Calculated results with some random noise added

{"compound": "α-Al2O3", "space_group": "R-3c", "system": "N_O-N_O pair", "method": "approximate HSE06", "remark": "the host may rearrange around N_O–N_O(+3)", "+3/+2 level relative to the VBM [eV]": 1.19}
{"compound": "cubic Y2O3", "system": "first-neighbour pair formed by the Ge-on-Y substitution and a single O interstitial", "method": "approximate HSE06", "remark": "the host may rearrange around Ge_Y–O_i(+3)", "position of the +3/+2 level above the VBM [eV]": 0.32}
{"compound": "2H-MoS2", "space_group": "P63/mmc", "system": "nearest-neighbour pair of the H_i defect and Ta on the Mo sublattice", "method": "approximate HSE06", "ε(0/-1) above the valence band maximum [eV]": 1.45}
{"compound": "wurtzite GaN", "space_group": "P63mc", "system": "C on Ga's site next to C on N's site", "method": "approximate HSE06", "remark": "the host may rearrange around C_Ga–C_N(+4); C_Ga–C_N(+4) may not be converged; the host may rearrange around C_Ga–C_N(+3)", "energy of the +4/+3 transition above the valence band top [eV]": 0.24}
{"compound": "HfZrO4", "space_group": "Pc", "system": "nearest-neighbor pair of yttrium on the hafnium site and a lanthanum atom occupying a hafnium site, an ordered alloy", "method": "approximate HSE06", "remark": "the host may rearrange around La_Hf–Y_Hf(+1)", "transition level for +1/0 relative to the VBM [eV]": 0.57}
{"compound": "β-Ga2O3", "system": "C-on-O substitution and In on the Ga sublattice on neighbouring sites", "method": "approximate HSE06", "energy of the -1/-2 transition above the valence band top [eV]": 3.77}
{"compound": "crystalline InGaZnO4, with Ga and Zn ordered in rows", "system": "complex of Mg substituting for Zn and a vacancy left by a missing Zn atom at nearest-neighbour separation", "method": "approximate HSE06", "remark": "the host may rearrange around Mg_Zn–v_Zn(+1); a lower state of Mg_Zn–v_Zn(+1) may be missing", "energy of the +1/-2 transition above the valence band top [eV]": 1.05}
{"compound": "beta-Si3N4", "space_group": "P63/m", "system": "Ti at a Si site next to interstitial H", "method": "approximate HSE06", "energy of the -1/-2 transition above the valence band top [eV]": 4.85}
{"compound": "zinc-blende GaAs", "system": "Be_Ga-V_As complex", "method": "approximate HSE06", "thermodynamic +2/0 level above the valence band [eV]": 0.38}
{"compound": "polar orthorhombic HfO2", "system": "hafnium vacancy beside silicon at a hafnium site", "method": "approximate HSE06", "remark": "the host may rearrange around Si_Hf–v_Hf(0); the host may rearrange around Si_Hf–v_Hf(-2)", "energy of the 0/-2 transition above the valence band top [eV]": 2.36}
{"compound": "hafnon, HfSiO4", "system": "Si on the Hf sublattice as a nearest neighbour of one Ti atom in place of a host Hf atom", "method": "approximate HSE06", "E(-2/-3) − E_VBM [eV]": 5.61}
{"compound": "diamond (C)", "system": "carbon vacancy beside silicon substituting for carbon", "method": "approximate HSE06", "transition level above valence band (0/-1) [eV]": 1.89}